Estimates for ideal, clean interfaces

crystal & theory & interface separation energy [J/m2] \\
\hline
R-3 ZnPtF6(01-12)/Pnma BaBr2(001) & ML-predicted r²SCAN+rVV10 & 0.4 \\